Q: What does ML-HSE06, on the structure from r²SCAN+rVV10 give for In2CdSe4 (space group I-4)?
A: The ion-clamped dielectric constant from the HSE06 hybrid functional is 6.44.

Q: What does ML-HSE06 + SOC give for the In0.125Al0.375Ga0.5As/MgSeTe (18.75% Te) heterojunction, (110) orientation, at the in-plane lattice constant of InP (remark: this method failed a lab check)?
A: The valence-band edge of In0.125Al0.375Ga0.5As above that of MgSe0.8125Te0.1875 is 1.26 eV.

Task: estimate the ML-r²SCAN+rVV10 with HSE06 band edges result for tetragonal Ba3In2O6(001) on rhombohedral Ba3Nb2O8(01-15).
Answer: valence-band edge of Ba3In2O6 above that of Ba3Nb2O8 1.65 eV

Task: estimate the ML-r2SCAN meta-GGA result for a (131)-oriented AlSi3MoN7 surface (space group Fmm2).
Answer: ionisation energy 5.51 eV